Estimates from a network trained on simulations for known or invented materials.

cubic Ga21N32Nb6Th3 (space group P4332, #212) was studied in ML-DFT-r2SCAN, where its ΔHf equals -0.7 eV per atom.